Surrogate-model predictions

Mg_i diffusion in 3C-carborundum (q=+2) was studied in ML-predicted r2SCAN, where its migration barrier equals 2.37 eV.
Within ML-estimated HSE06, the P_Hf–Ca_Zr center in ordered Hf0.5Zr0.5O2 (#7) (ordered alloy structure) is found to have an E_bind for neutral pair from neutral constituents (isolated defects minus complex) of 3.96 eV.
Within surrogate HSE06, the Cu_i–Nb_Hf center in monoclinic hafnium dioxide (#14) is found to have an E_bind for (Nb_Hf–Cu_i)^{-2} formed from Nb_Hf^{-1} + Cu_i^{-1} (isolated defects minus complex) of 0.2 eV.
The Pd_Si–B_Si center in c-elemental silicon was studied in ML-estimated HSE06, where its E_bind for Fermi level at the conduction band minimum (isolated defects minus complex) equals -0.19 eV.
P on O's site next to interstitial Li in InGaZnO4 (P2/m) (an ordered alloy) was studied in ML-HSE06, where its E_bind for Fermi level at the conduction band minimum (isolated defects minus complex) equals 0.63 eV.